As₄Au₄Ba₄CuSr [Cmmm], Cu and Sr on each other's sites, charge: 0 by ML-r2SCAN+rVV10 => energy cost of swapping two nearby atoms 2.78 eV
GaRh₃Si₄ [P2₁/m], Ga and Rh on each other's sites, charge: 0 by ML-r2SCAN => energy cost of swapping two nearby atoms 1.95 eV
Cr₃Rh₃S₈ [P-1], Rh and S on each other's sites, charge: 0 by ML-r2SCAN+rVV10 => energy cost of swapping two nearby atoms 3.35 eV
Ca₃F₁₂SnTc [R-3], Sn and Tc on each other's sites, charge: 0 by ML-r2SCAN => energy cost of swapping two nearby atoms 1.67 eV
Cu₄S₅Si [I-4], Si and S on each other's sites, charge: 0 by ML-r2SCAN+rVV10 => energy cost of swapping two nearby atoms 3.75 eV
SiZn₃ [Cmcm], Zn and Si on each other's sites, charge: 0 by ML-r2SCAN => energy cost of swapping two nearby atoms 0.12 eV
AsCoIrO₆ [P-31c], Co and Ir on each other's sites, charge: 0 by ML-r2SCAN+U => energy cost of swapping two nearby atoms 1.53 eV
yttrium tantalate [P2/c], Y and Ta on each other's sites, charge: 0 by ML-r2SCAN+rVV10 => energy cost of swapping two nearby atoms 2.56 eV
Tm2Ru2O7 [Fd-3m], Tm and Ru on each other's sites, charge: 0 by ML-r2SCAN => energy cost of swapping two nearby atoms 3.04 eV
Cd₂₃PY₆ [Fm-3m], Y and Cd on each other's sites, charge: 0 by ML-r2SCAN => energy cost of swapping two nearby atoms 1.80 eV
YS [Fm-3m], S and Y on each other's sites, charge: 0 by ML-r2SCAN => energy cost of swapping two nearby atoms 10.07 eV
Nd2WO6 [P212121], Nd and W on each other's sites, charge: 0 by ML-r2SCAN => energy cost of swapping two nearby atoms 3.46 eV
InMgPt [Pnma], Pt and Mg on each other's sites, charge: 0 by ML-r2SCAN => energy cost of swapping two nearby atoms 1.97 eV
S₃SiSr [P2₁/c], Sr and S on each other's sites, charge: 0 by ML-r2SCAN => energy cost of swapping two nearby atoms 6.49 eV
As₂BaNi₄ [R-3m], As and Ni on each other's sites, charge: 0 by ML-r2SCAN => energy cost of swapping two nearby atoms 2.72 eV
NiSSc₂Y₂ [P2/m], Ni and S on each other's sites, charge: 0 by ML-r2SCAN => energy cost of swapping two nearby atoms 1.12 eV
AuCuK₂S₄ [Amm2], K and Au on each other's sites, charge: 0 by ML-r2SCAN+rVV10 => energy cost of swapping two nearby atoms 1.82 eV
As₃Hf₅Mo [P6₃/mcm], Mo and As on each other's sites, charge: 0 by ML-r2SCAN => energy cost of swapping two nearby atoms 1.88 eV
Co₇NiTe₈ [P4/mmm], Co and Ni on each other's sites, charge: 0 by ML-r2SCAN+U => energy cost of swapping two nearby atoms 0.17 eV
LaRu₁₆Sn₁₄Y₈Zn [P-4], Ru and Sn on each other's sites, charge: 0 by ML-r2SCAN => energy cost of swapping two nearby atoms 2.04 eV
As₇Co₁₆N₂P₇ [P-4m2], As and Co on each other's sites, charge: 0 by ML-r2SCAN => energy cost of swapping two nearby atoms 2.96 eV
K₂MgSe₆Zr₂ [C2/m], Mg and Zr on each other's sites, charge: 0 by ML-r2SCAN+rVV10 => energy cost of swapping two nearby atoms 0.48 eV
CsGa₂O₆Ru [Cmcm], Cs and Ga on each other's sites, charge: 0 by ML-r2SCAN => energy cost of swapping two nearby atoms 4.57 eV
Cu₁₆NiO₂₄Zn₇ [Pna2₁], Zn and Cu on each other's sites, charge: 0 by ML-r2SCAN+U => energy cost of swapping two nearby atoms 0.01 eV